Estimates, from a fitted model

# ML-estimated Poisson's ratio; ML-estimated thermal conductivity λ [W/m·K]; ML-estimated Debye temperature Θ_D [K]
Y0.97Ca0.03CrO3: 0.27 4.4 600
K2HgGeS4: 0.28 0.78 190
V3Si2: 0.23 10 650
TiCa0.099C0.231N0.58: 0.21 19 740
Ti3AlN2: 0.22 12 710
Ti2BS: 0.20 31 650
Nb0.92V0.08: 0.40 29 270
P4/mmm Fe0.34Mn0.66Pt: 0.29 35 310
Ni2Fe: 0.30 130 450
Fe3Sn4: 0.26 5.5 300
SmRh4Al8: 0.26 17 430
LuCo0.1Ni0.9Sb: 0.24 3.0 310
Ni2H2O3: 0.26 6.5 490
P6_3/mcm Hf5Si3: 0.23 15 350
SrMg(CO3)2: 0.30 3.1 490
Sm2Sc2MnO7: 0.30 2.1 480